1. BaTb2O4 (P-3): ML-r²SCAN static relative permittivity 18.2
2. VGa6Te17PdPt6 (P4/nmm), (001) surface: ML-r²SCAN electron work function 4.85 eV
3. Bi4MgO9(11-1) (P2/c): ML-r²SCAN VBM depth below vacuum 6.40 eV
4. Ti4Nb4Al6Ge5Pt2 (Cmmm): ML-r²SCAN estimated E_gap 0.00 eV
5. Sc2MgRh2(001) (P4/mbm): ML-r²SCAN electron work function 3.12 eV
6. Rh(110) [Fm-3m] contact on CsGeI3(11-20) [R3m], lattice match 2: ML-r2SCAN+rVV10 with HSE06 band edges (remark: this method failed a lab check) electron injection barrier 1.09 eV
7. Al3MgNi8 (R3m): ML-r²SCAN bulk modulus B0 173 GPa
8. MgMnGaF8 (Immm): ML-r²SCAN effective mass of holes 7.4 m₀